Compound, Theory, Remark, Electron barrier from the first layer into the second [eV]
InGaP (81.25% In)–HgCdS (31.25% Hg) heterointerface on a (001) InP substrate, ML-HSE06 + SOC, this method failed a lab check, -0.55
Al0.125Ga0.875As0.375Sb0.625–GaAsSb (43.75% Sb) heterointerface on a (001) Si substrate, ML-HSE06 + SOC, this method failed a lab check, 0.00